Values estimated by a neural network for known or invented materials (not first-principles results):

ML-r2SCAN run on triclinic Au4GeIn2 (No. 2) finished: lowest bare plasma energy over all polarisations = 5.01 eV
ML-r2SCAN run on tetragonal Ca2Cr3Li4Sn (No. 115) finished: lowest bare plasma energy over all polarisations = 1.38 eV
ML-r2SCAN run on triclinic ordered MgIn1.75Ga0.25 (No. 2) finished: lowest bare plasma energy over all polarisations = 6.53 eV
ML-r2SCAN run on tetragonal As4Ba2Pd3Zr (No. 115) finished: lowest bare plasma energy over all polarisations = 0.63 eV
ML-r2SCAN run on monoclinic AgAlNi (No. 11) finished: lowest bare plasma energy over all polarisations = 4.79 eV
ML-r2SCAN run on BaNi4Sb2 (P42/mnm) finished: lowest bare plasma energy over all polarisations = 2.23 eV
ML-r2SCAN run on monoclinic Fe2Nb3W2 (No. 12) finished: lowest bare plasma energy over all polarisations = 3.44 eV
ML-r2SCAN run on rhombohedral AlHf4Ni3 (No. 166) finished: lowest bare plasma energy over all polarisations = 2.46 eV
ML-r2SCAN run on monoclinic Ge3Ni4 (No. 15) finished: lowest bare plasma energy over all polarisations = 3.02 eV
ML-r2SCAN run on orthorhombic Al4Cu3In9 (No. 59) finished: lowest bare plasma energy over all polarisations = 4.73 eV
ML-r2SCAN run on Fe2Ge2Si (P4/mmm) finished: lowest bare plasma energy over all polarisations = 2.03 eV
ML-r2SCAN run on orthorhombic Cu2MgY6 (No. 71) finished: lowest bare plasma energy over all polarisations = 1.46 eV
ML-r2SCAN run on Ba2Ag3Ge (P4/mmm) finished: lowest bare plasma energy over all polarisations = 2.04 eV
ML-r2SCAN run on monoclinic Co5Mg2Sc6Zr7 (No. 11) finished: lowest bare plasma energy over all polarisations = 1.36 eV
ML-r2SCAN run on orthorhombic AgAu2Dy3InMg2 (No. 38) finished: lowest bare plasma energy over all polarisations = 2.71 eV
ML-r2SCAN run on hexagonal Ba4InZn3 (No. 189) finished: lowest bare plasma energy over all polarisations = 1.51 eV